Estimated by a model fitted to DFT

{"formula": "corundum (Al₂O₃)", "case": "(Oᵢ–Cu_Al) defect complex", "xc": "estimated HSE06 hybrid DFT", "remark": "shallow levels aren't counted", "(2+/+) CTL above the VBM [eV]": 0.3}
{"formula": "beta-Ga₂O₃", "sg": "C2/m, no. 12", "case": "(La_Ga–Fe_Ga) defect complex", "xc": "surrogate HSE06 hybrid DFT", "remark": "shallow levels aren't counted", "(+/0) CTL above the VBM [eV]": 0.86}